# Predictions of a model fitted to DFT

With ML-r2SCAN+rVV10, we obtain for a V(110)/LaAlO₃(112̄0) stack (remark: this method failed a lab check) an ideal work of separation of 2.41 J/m2.